Values estimated by a neural network for materials that may not exist.

ML-RPBE gives the (0001) surface of Nb2Zn17 (R-3m) an adsorption energy of CO by RPBE of -1.22 eV.
an ML model of a dielectric-dependent hybrid + spin-orbit coupling gives a β-AlGaO₃/β-(Al₀.₇₅Ga₀.₂₅)₂O₃ heterostructure on β-Al₁.₂₅In₀.₂₅Ga₀.₅O₃(−201) (remark: this method failed a lab check) an electron barrier from the first layer into the second of 0.39 eV.